Estimates, from a fitted model

Columns: ML-estimated Debye temperature [kelvins]; ML-estimated volume per atom [Å³]; ML-estimated Young's modulus [GPa]; ML-estimated bulk modulus [GPa]
Sr₂CuTe₀.₉Mo₀.₁O₆ is 394 12.48 140 130
LuSe₃Ge₂ is 223 23.9 62 47
BiK is 127 39.1 20.7 17
BaSr2VO6 (space group P21/c) is 333 16.13 84 69
Cl₃Sn₇ is 179 28.7 36.5 33
Pr0.1Y1.9C3 (space group I-43d) is 507 14.15 168 130
Nd₂O₂GeAs₂ is 283 20.0 94 80
TbGe₂Pd₂ is 277 17.98 111 120